Estimated by a model fitted to DFT

estimated r²SCAN+rVV10 predicts that Al2O3(0001) [R-3c] deposited on CaMg2As2(0001) [P-3m1] has an interface separation energy of 1.42 J/m^2.

estimated r²SCAN+rVV10 gives P6/mmm YGa2(10-11) on Pm-3m ScF3(110) (remark: this method failed a lab check: work of separation) an interface separation energy of 1.06 J/m^2.

estimated r²SCAN+rVV10 gives TiAl(110) [P4/mmm] deposited on Cu2CdSnTe4(103) [I-42m] (remark: this method failed a lab check: work of separation) an interface separation energy of 1.81 J/m^2.

estimated r²SCAN+rVV10 gives TiTe2(0001) [P-3m1] deposited on RuAl2(111) [Fddd] (remark: this method failed a lab check: work of separation) an interface separation energy of 0.92 J/m^2.